# Values estimated by a neural network for real and hypothetical materials (not first-principles results)

We ran ML-r2SCAN on amorphous Ti54Si46 oxide (remark: a learned potential made the glass) and found that its predicted gap with tail states is 3.11 eV.

When a-Se-Sb-S-Te (17 at.% Sb, 15 at.% S and 9 at.% Te, balance Se) is calculated with ML-r2SCAN+D3 (remark: a learned potential made the glass), the predicted gap without tail states is 1.16 eV.

When a-Te-Ge-S (10 at.% Ge and 9 at.% S, balance Te) is calculated with ML-r2SCAN+D3 (remark: a learned potential made the glass), the predicted gap without tail states is 0.94 eV.

We ran ML-HSE06 on amorphous silicon yttrium lanthanum oxide (Si0.61Y0.31La0.08O1.805) (remark: a learned potential made the glass) and found that its predicted gap with tail states is 5.81 eV.

We ran ML-HSE06 on a-S-Ge-Al (26 at.% Ge and 5 at.% Al, balance S) (remark: a learned potential made the glass) and found that its predicted gap without tail states is 3.08 eV.

When lanthanum aluminum silicon oxide glass (Al/(La+Al+Si) = 0.38, Si/(La+Al+Si) = 0.09) is calculated with ML-HSE06 (remark: a learned potential made the glass), the predicted gap with tail states is 5.22 eV.

When a-Te-As-Ge-Sb-Se (13 at.% As, 11 at.% Ge, 10 at.% Sb and 7 at.% Se, balance Te) is calculated with ML-r2SCAN+D3 (remark: a learned potential made the glass), the predicted gap without tail states is 1.01 eV.

We ran ML-HSE06 on a-TaScSiON (17.5 at.% Ta, 11.1 at.% Sc, 7.2 at.% Si, 43 at.% O and 21.2 at.% N) (remark: a learned potential made the glass) and found that its predicted gap with tail states is 3.55 eV.

We ran ML-r2SCAN on amorphous Ga34Mg29Ta21La16 oxynitride with 40% N (remark: a learned potential made the glass) and found that its predicted gap with tail states is 2.75 eV.

When a-S-Ge-Si-Te (18 at.% Ge, 16 at.% Si and 8 at.% Te, balance S) is calculated with ML-r2SCAN+D3 (remark: a learned potential made the glass), the predicted gap without tail states is 2.10 eV.

We ran ML-HSE06 on amorphous Y40Al39Si12La9 oxide (remark: a learned potential made the glass) and found that its predicted gap with tail states is 5.35 eV.

We ran ML-r2SCAN on amorphous Si75Sr15Ti10 oxide (remark: a learned potential made the glass) and found that its predicted gap with tail states is 3.35 eV.

When amorphous S50La50 oxynitride with 40% N is calculated with ML-HSE06 (remark: a learned potential made the glass), the predicted gap with tail states is 3.87 eV.

We ran ML-HSE06 on amorphous Si99Al1 oxide (remark: a learned potential made the glass) and found that its predicted gap with tail states is 6.26 eV.

When amorphous La51Si34Sc15 oxynitride with 21% N is calculated with ML-HSE06 (remark: a learned potential made the glass), the predicted gap with tail states is 4.19 eV.

When a-S-As-Ga (27 at.% As and 16 at.% Ga, balance S) is calculated with ML-r2SCAN+D3 (remark: a learned potential made the glass), the predicted gap without tail states is 1.83 eV.